Properties predicted by machine learning for known or invented materials:

Calculations on AgY₅Si₂ [I4/mcm, no. 140] with ML-r²SCAN yield an interband ε2 (1.5 eV) of 20.6.

Calculations on Ge₃B [R3̄, no. 148] with ML-r²SCAN yield an interband ε2 (1.5 eV) of 13.9.

With ML-r²SCAN, we obtain for SnCuMg₆ [P6̄m2, no. 187] an interband ε2 (1.5 eV) of 45.0.

Calculations on Zr₂Hf₃Ag₂ [Cmmm, no. 65] with ML-r²SCAN yield an interband ε2 (1.5 eV) of 32.0.

Calculations on Li2Tb9MgAl3Ir [P4/mmm] with ML-r²SCAN yield an interband ε2 (1.5 eV) of 26.0.

Calculations on La4CSeS2 [P2/m] with ML-r2SCAN+rVV10 yield an interband ε2 (1.5 eV) of 3.88.

With ML-r²SCAN, we obtain for ZrZnPt2 [I4/mmm] an interband ε2 (1.5 eV) of 26.4.

Calculations on ZrHf₂Ca₃P₆ [P2/m, no. 10] with ML-r²SCAN yield an interband ε2 (1.5 eV) of 19.2.